## half-Heusler DyPtSb, Pt vacancy, growth conditions giving the lowest defect formation energy
ML-r2SCAN with HSE06 band edges results
remark: further charges may be stable
defect formation enthalpy with the Fermi energy at midgap: 0.4 eV

## YIn7N8 [Cmce], Ho on Y's site
an ML model of the study of a defect (r2SCAN, against HSE06's band edges, with one trapped carrier's self-interaction removed) results
remark: further charges may be stable
mid-gap defect formation energy in the most favourable chemical-potential limit: -0.1 eV

## calcium scandate [Fd3̄m, cubic], Er atom occupying a Ca lattice site, growth conditions giving the lowest defect formation energy
ML-r2SCAN with HSE06 band edges results
remark: further charges may be stable
defect formation enthalpy with the Fermi energy at midgap: -1.5 eV

## zinc pyrovanadate [C2/m, monoclinic], Ge atom occupying a vanadium lattice site
an ML model of the study of a defect (r2SCAN, against HSE06's band edges, with one trapped carrier's self-interaction removed) results
remark: further charges may be stable
mid-gap defect formation energy in the most favourable chemical-potential limit: 1.1 eV

## Tl₃CrS₃ [P2₁/m, monoclinic], S vacancy, growth conditions giving the lowest defect formation energy
ML-r2SCAN with HSE06 band edges results
remark: further charges may be stable
defect formation enthalpy with the Fermi energy at midgap: 0.9 eV

## MgGa₂Se₂S₂ [R3̄m, rhombohedral], Mn atom occupying a Ga lattice site, growth conditions giving the lowest defect formation energy
ML-r2SCAN+rVV10 with HSE06 band edges results
remark: further charges may be stable
defect formation enthalpy with the Fermi energy at midgap: 0.4 eV

## Na₃Tm₂InSe₆ [C2/m, monoclinic], Mg atom occupying a Tm lattice site, growth conditions giving the lowest defect formation energy
ML-r2SCAN+rVV10 with HSE06 band edges results
remark: further charges may be stable
defect formation enthalpy with the Fermi energy at midgap: -0.1 eV

## Al2Te3 [P21/c], Sb on Te's site
an ML model of the study of a defect (r2SCAN+rVV10, against HSE06's band edges, with one trapped carrier's self-interaction removed) results
remark: further charges may be stable
mid-gap defect formation energy in the most favourable chemical-potential limit: 0.9 eV